At the ML-r2SCAN level, the (201) face of PrNb₃O₉ (C2/m) (remark: 4f levels left out) shows an estimated gap at face of 2.0 eV.
According to ML-r2SCAN, the (131) face of Sr₂TaO₃N (Cmcm) has an estimated gap at face of 1.3 eV.
At the ML-r2SCAN level, the (010) face of Li₂Si₈C₉ (Cm) shows an estimated gap at face of 0.7 eV.
According to ML-r2SCAN+U, the (010) face of Ni₂HfO₄ (Pnma) has an estimated gap at face of 2.1 eV.
At the ML-r2SCAN level, the (100) face of Ba₂P₂O₇ (P-1) shows an estimated gap at face of 5.1 eV.
According to ML-r2SCAN, the (110) face of SnS (F-43m) has an estimated gap at face of 1.0 eV.
According to ML-r2SCAN+rVV10, the (101) face of LiIn₅Te₈ (P-42m) has an estimated gap at face of 0.9 eV.
According to ML-r2SCAN+U, the (100) face of CaPbAs₂O₇ (P-1) has an estimated gap at face of 4.1 eV.
At the ML-r2SCAN+U level, the (010) face of FeSbO₄ (Cmmm) shows an estimated gap at face of 2.1 eV.
According to ML-r2SCAN+U, the (001) face of RhHP₂O₇ (P2₁/c) has an estimated gap at face of 1.0 eV.
According to ML-r2SCAN, the (010) face of Zr₂CoIrAs₂ (Pm) has an estimated gap at face of 0.3 eV.
According to ML-r2SCAN, the (001) face of Ga₄SiO₈ (C2/m) has an estimated gap at face of 2.0 eV.
At the ML-r2SCAN+rVV10 level, the (10-1) face of V₂P₄Se₁₃ (P-1) shows an estimated gap at face of 0.5 eV.
According to ML-r2SCAN, the (11-20) surface of La4NiOS6 (P63mc) has an estimated gap at face of 1.0 eV.
At the ML-r2SCAN level, the (110) face of SrAs₂O₆ (C2/c) shows an estimated gap at face of 3.7 eV.
According to ML-r2SCAN, the (112) face of PtCeO₄ (I4₁/a) has an estimated gap at face of 0.5 eV.